Machine-learning estimates, not calculations

Mg2Ge(111) (Fm-3m)/TiS2(0001) (P-3m1) junction
functional: ML-r2SCAN+rVV10
work per unit area to separate the interface into two free surfaces: 1.02 J/m2

Nb3S4(10-10) (P6_3/m)/CaO2(001) (I4/mmm) junction
functional: ML-r2SCAN+rVV10
remark: this method failed a lab check: work of separation
work per unit area to separate the interface into two free surfaces: 3.04 J/m2

Im-3m W(110) on R-3m KLaS2(0001)
functional: ML-r2SCAN+rVV10
remark: this method failed a lab check: work of separation
work per unit area to separate the interface into two free surfaces: 0.33 J/m2

Y2BiO2(103) (I4/mmm)/Mo(111) (Im-3m) junction
functional: ML-r2SCAN+rVV10
work per unit area to separate the interface into two free surfaces: 2.1 J/m2